Formula, Space group, System, Method, Remark, Result
melt-quenched amorphous Hf0.57Y0.19Mg0.15Al0.09O1.71, -, -, ML-r2SCAN+rVV10, a learned potential made the glass, Young's modulus 139 GPa
Cr2Ge4Hf3Mn2Sc, Cm, -, ML-DFT-r2SCAN, -, phonon-limited resistivity at 300 K 112 μΩ cm
Hf6InSe8, R-3, "neutral selenium vacancy, Se-rich conditions", ML-DFT-r2SCAN, -, formation energy 3.85 eV
CaH3IO6, R3, -, ML-r2SCAN+rVV10, -, shear modulus 21.9 GPa
Ti3Pt5 contact on O-terminated diamond(001), -, -, ML-r2SCAN with HSE06 band edges, this method failed a lab check, electron barrier 3.01 eV
amorphous SiO2/HfO2 interface modified by an oxide layer of 75 at.% V and 25 at.% Sn on a cation basis, -, -, ML-DFT-r2SCAN, a learned potential made the glass; this method failed a lab check; the HfO2 is largely crystalline, threshold shift -0.178 V
melt-quenched amorphous Ta0.56Si0.29Sr0.15O2.13, -, -, ML-DFT-HSE06, a learned potential made the glass, estimated gap with tail states 4.89 eV
Mg3N2, Ia-3, Ag on Mg's site, ML-DFT-HSE06, further charges may be stable, transition level above valence band (+1/0) 0.53 eV
TiAl(101) on Ta2Si(101) (CuAl2 structure), -, -, ML-r2SCAN+rVV10, this method failed a lab check, work of separation 3.94 J/m²
CsHgIS, P-1, -, ML-r2SCAN+rVV10, -, mean electron effective mass 0.46 m_e
Ca3Sc2Zn2Au2O9, P-1, -, ML-DFT-r2SCAN, -, estimated band gap 2.54 eV
"junction between KTaO3 and BiSc0.75Al0.25O3, strained to Sr0.5Pb0.5ZrO3 (001)", -, -, an ML model of a dielectric-dependent hybrid + SOC, this method failed a lab check, electron barrier from the first layer into the second 0.30 eV
ScB2(10−11) with a V(110) overlayer, -, -, ML-r2SCAN+rVV10, this method failed a lab check, work of separation 4.20 J/m²
F9LiMgNa2Sr, P1, -, ML-DFT-r2SCAN, -, mean electron effective mass 11.7 m_e
Ia-3 In2O3(110)/Fm-3m MgS(100) stack, -, -, ML-r2SCAN+rVV10, this method failed a lab check, work of separation 1.24 J/m²
Ta3Tc2Sn, P-3m1, -, ML-DFT-PBEsol, -, bulk modulus 231 GPa
GeNb2, Pnma, (210)-oriented surface, ML-RPBE, -, adsorption energy of C by RPBE 1.38 eV
melt-quenched amorphous silicon calcium boron oxynitride (Si0.87Ca0.08B0.05O1.498N0.264), -, -, ML-DFT-r2SCAN, a learned potential made the glass, static dielectric constant 5.13
CN3Ta, Pm, at T = 300 K, ML-r2SCAN+rVV10, -, isotopically pure lattice thermal conductivity 12.5 W/(m K)
OsRu2Ti3Zn3, Pnma, (100)-oriented surface, ML-r2SCAN+rVV10, -, surface energy 2.24 J/m2
Fm-3m Al(111) deposited on F-43m GaAs(110), -, -, ML-r2SCAN+rVV10 with HSE06 band edges, this method failed a lab check, electron barrier 0.70 eV
BiCuO2, P21/m, manganese dopant on a bismuth site, ML-DD-RSH-CAM, further charges may be stable, transition level above valence band (+1/0) 0.35 eV
AgSn2Ti6, P-62m, -, ML-DFT-r2SCAN, -, plasma frequency 1.99 eV
CaSnF6, Cmme, "F vacancy, in the growth that favours it most", ML-r2SCAN with HSE06 band edges, further charges may be stable, formation energy with Fermi level in mid gap 0.28 eV